{"formula": "SrxCa1−xTiO3 (x = 0.5)/SrTiO3 heterojunction, strained to GdScO3 (001)", "xc": "an ML model of a dielectric-dependent hybrid+SOC", "remark": "this method failed a lab check", "hole barrier from the first layer into the second [eV]": -0.08}
{"formula": "Tl2Sn2Si2O7", "sg": "P-3m1", "xc": "ML-r²SCAN", "hole mass [m_e]": 2.31}